Learned estimates of DFT results for real and hypothetical materials (not first-principles results).

Calculations on a Fm-3m Ag(100) contact on R-3m Sb2Te2Se(0001) with ML-r²SCAN+rVV10 with HSE06 band edges (remark: this method failed a lab check) yield a Schottky barrier to the conduction band of -0.35 eV.